ML-r2SCAN+U shifted to the HSE06 gap gives AcCoTeS₆ (C2, no. 5) a direct optical absorption coefficient α at λ = 589 nm of 10 per μm. ML-DFT (r2SCAN) predicts that Yb2Zr9BiC4O9 (P4mm) has a lowest plasmon energy ħω_pl of 16 eV.